Estimates, from a fitted model

# ML-estimated Debye temperature θ_D [kelvins]; ML-estimated formation enthalpy [eV/atom]; ML-estimated thermal conductivity κ [W/(cm K)]
Lu2Ge5Ir3 | 263 -0.73 0.0456
RuGe0.1Sb2Te0.9 | 237 -0.28 0.0208
intermetallic SnTaTi | 260 -0.31 0.093
LaGe4 (lanthanum germanide) | 282 -0.44 0.201
LiSi2Rh (Fm-3m) | 459 -0.57 0.195
Eu2Si3Pt | 287 -0.91 0.0486
Ag1.9ORb0.1 | 166 -0.20 0.0114
YP12Pd4 | 415 -0.52 0.0492
DyZn2 | 278 -0.44 0.198
Ba2Ti5Si3Ge6 | 378 -0.63 0.055
intermetallic Tb0.99Y0.01 | 174 -0.07 0.078
BaCaO5Y2 (Immm, no. 71) | 429 -3.58 0.0186
CaCu2Sb2 (calcium copper antimonide) | 234 -0.47 0.237
intermetallic Zr2Ni0.84Fe0.16 | 224 -0.34 0.063
Ho3Au | 160 -0.52 0.0187
HoSnIr | 244 -0.89 0.108
N0.75Ti0.25 | 567 -0.55 0.108
Na24Ge136 (sodium germanide) | 281 -0.03 0.107
intermetallic BiCd | 119 0.01 0.102
Co2SiNi | 450 -0.37 0.311
ZrAg2Sb4Pt4 (I-42m) | 197 -0.51 0.0335
Cr1.96S0.12Se2.88 | 286 -0.71 0.0242
HfRu2Si (hafnium ruthenium silicide) | 434 -0.87 0.098
CeMgSbO (P4/nmm, no. 129) | 283 -2.09 0.0272
Ba3YS5 | 244 -2.36 0.0101
Co3AuN | 328 0.00 0.108
Ba2Zn2Ca(SeO)2 | 250 -2.13 0.0161
intermetallic AuScNiPt | 301 -0.72 0.213
N4H5 | 323 0.06 0.0270
Sn2Zn3Te6 (tin zinc telluride) | 178 -0.40 0.0147
intermetallic V3Re7 (I-43m, no. 217) | 326 -0.13 0.117
Eu2Ti3Zn2Si3Ge2 | 343 -0.67 0.0489